Surrogate-model predictions

Formula, Space group, Case, Method, Remark, Result
monoclinic ZrO2, -, chlorine-sodium pair (Cl_O–Na_i), ML-HSE06, -, pairing energy (energy cost of separating the pair) for (Cl_O-Na_i)• formed from Cl_O× + Na_i• 0.18 eV
bixbyite In2O3, Ia-3, Br on O's site next to interstitial C, ML-predicted HSE06, -, pairing energy (energy cost of separating the pair) for Fermi level at the host's own trapped hole's level -1.9 eV
HfO2, "Pca21, #29", copper-hydrogen pair (Cu_i–H_i), ML-estimated HSE06, shallow levels aren't counted, (-2/0) CTL above the VBM 5.07 eV
4H-SiC, -, beryllium-oxygen pair (Be_i–O_i), ML-HSE06, -, pairing energy (energy cost of separating the pair) for (Be_i-O_i)× formed from Be_i× + O_i× 2.09 eV
α-Al2O3, -, potassium-copper pair (K_Al–Cu_i), ML-predicted HSE06, shallow levels aren't counted, (+2/+3) CTL above the VBM 0.6 eV
monoclinic Ga2O3, -, yttrium-yttrium pair (Y_Ga–Y_Ga), estimated HSE06, -, pairing energy (energy cost of separating the pair) for (Y_Ga-Y_Ga)× formed from Y_Ga× + Y_Ga× -0.02 eV
wurtzite AlN, P63mc, P on N's site next to a vacancy of Al, ML-predicted HSE06, shallow levels aren't counted, (+1/+2) CTL above the VBM 1.64 eV
cubic Y2O3, -, oxygen-tellurium pair (O_Y–Te_O), surrogate HSE06, shallow levels aren't counted, (+3/+5) CTL above the VBM 0.45 eV
GaN, -, carbon-manganese pair (C_i–Mn_i), estimated HSE06, -, pairing energy (energy cost of separating the pair) for (C_i-Mn_i)′ formed from C_i′ + Mn_i× 1.65 eV
A-type La2O3, -, strontium-tantalum pair (Sr_La–Ta_La), ML-estimated HSE06, -, pairing energy (energy cost of separating the pair) for neutral pair from neutral constituents 4.27 eV
cassiterite (SnO2), -, tantalum-yttrium pair (Ta_Sn–Y_Sn), ML-predicted HSE06, shallow levels aren't counted, (0/+1) CTL below the CBM 2.45 eV
zincblende BAs, "F-43m, #216", "diffusion of boron-site beryllium via boron vacancies, q = +2", ML-HSE06, -, migration barrier 3.14 eV
Ge, Fd-3m, "Ru migration by the interstitial mechanism, diamond-cubic, charge +1", estimated HSE06, -, migration barrier 0.66 eV
MgO, -, magnesium–oxygen divacancy (V_Mg–V_O), ML-HSE06, -, pairing energy (energy cost of separating the pair) for (V_Mg-V_O)′ formed from V_Mg′′ + V_O• 1.29 eV
zincblende SiGe, -, "bromine-phosphorus pair (Br_Ge–P_Ge), ordered mixed crystal", ML-predicted HSE06, -, pairing energy (energy cost of separating the pair) for (Br_Ge-P_Ge)•• formed from Br_Ge• + P_Ge• 0.06 eV
2H-MoS2, P63/mmc, As on Mo's site next to Si on Mo's site, ML-HSE06, shallow levels aren't counted, (-3/-2) CTL above the VBM 1.29 eV
CdTe, -, fluorine-magnesium pair (F_Te–Mg_Cd), ML-estimated HSE06, -, pairing energy (energy cost of separating the pair) for neutral pair from neutral constituents 0.34 eV
GaP, -, "sodium hopping between interstitial positions, q = +1", surrogate r²SCAN, -, migration barrier 1.02 eV
alpha-quartz SiO2, "P3221, #154", cadmium-carbon pair (Cd_Si–C_i), ML-predicted HSE06, shallow levels aren't counted, (-4/-2) CTL above the VBM 6.96 eV
Si, -, "bromine hopping between interstitial positions, q = -1", ML-r²SCAN, -, migration barrier 1.18 eV
rhombohedral YOF, "R-3m, #166", "iron hopping between interstitial positions, q = +2", ML-predicted HSE06, -, migration barrier 2.25 eV
ZnSe, -, magnesium-tin pair (Mg_Zn–Sn_Zn), ML-HSE06, -, pairing energy (energy cost of separating the pair) for (Mg_Zn-Sn_Zn)× formed from Mg_Zn× + Sn_Zn× 0.14 eV
zircon-type HfSiO4, -, yttrium-vacancy pair (Y_Hf–V_Hf), surrogate HSE06, -, pairing energy (energy cost of separating the pair) for (Y_Hf-V_Hf)• formed from Y_Hf′ + V_Hf•• 0.45 eV
Si2N2O, "Cmc21, #36", gallium-vacancy pair (Ga_Si–V_N), ML-estimated HSE06, shallow levels aren't counted, (0/+2) CTL above the VBM 0.89 eV